To the reader: each result here is what a machine-learned model estimates the named functional would give, not a calculation or measurement. Some random noise has been added.

The binding energy (cost of moving the two defects far apart, all species neutral) for one Fe atom in place of a host Al atom paired with the Bi-on-As substitution at nearest-neighbour distance in AlAs, according to estimated HSE06, is 1.1 eV.
Next is one W atom in place of a host B atom in the first coordination shell of an interstitial Cr atom in zinc-blende BAs (remark: all defects neutral), where estimated HSE06 puts the pair binding energy at about -0.27 eV.
The short answer is that the estimated HSE06 binding energy (cost of moving the two defects far apart, all species neutral) for the Br-on-S substitution in the first coordination shell of the F_i defect in bulk 2H-MoS2 is 1.8 eV.
Going by estimated HSE06, the neutral complex binding energy for the Ru_i defect with one H atom in place of a host O atom as its nearest neighbour in HfSiO4 should be 4.0 eV.
The value we adopt for the estimated HSE06 pairwise binding energy of the nearest-neighbour pair of Ti substituting for Sc and Ti occupying one Sc site in bixbyite Sc2O3 (remark: all defects neutral) is about 0.6 eV.
The short answer is that the estimated HSE06 defect-pair binding energy (all species neutral, positive for attraction) for the nearest-neighbour configuration of Ge at a site normally held by Zn and an interstitial Pt atom in zinc-blende ZnS is 2.28 eV.
The estimated HSE06 result for the binding energy (drop in energy from two distant neutral defects to one neutral pair) of the Pt_i defect next to an interstitial Hf atom in α-quartz SiO2 is about 3.6 eV.
